Values estimated by a neural network for materials that may not exist (not simulated directly)

With ML-r2SCAN meta-GGA, we obtain for PrAg4AuF14 in I422 (remark: 4f moments left out) a magnetic moment per atom of 0.00 μB per atom.